Estimated by a model fitted to DFT

Formula  Space group  System  Theory  Result
3C-SiC  -  interstitial Hf atom with charge +2  ML-r2SCAN  migration barrier 2.05 eV
C  Fd-3m  vacancy-mediated Fe diffusion, diamond-cubic, on C's site, paired with a vacancy of C, charge 0  ML-estimated HSE06  kinetic barrier to long-range diffusion 7.89 eV
CaF2  Fm-3m  Ge_Ca with a neighbouring V_Ca with charge 0, fluorite-type  estimated r2SCAN  rate-limiting migration barrier 1.94 eV
litharge-type SnO  -  C on interstitial sites in the +4 charge state  estimated HSE06  energy barrier for diffusion (excluding formation) 1.23 eV
ZrSiO4  -  +3 state of interstitially diffusing In, zircon-type  surrogate r2SCAN  diffusion barrier 0.36 eV
BeO  -  Ti on the Be site paired with a Be vacancy in the -2 charge state, wurtzite  surrogate r2SCAN  hopping barrier for long-range diffusion 2.42 eV
ZnTe  F-43m  Mg interstitial, q = +2, zinc-blende  ML-estimated r2SCAN  migration energy 0.75 eV
hexagonal La2O3  -  Pd in interstitial configuration carrying total charge 0  surrogate HSE06  energy barrier for diffusion (excluding formation) 0.69 eV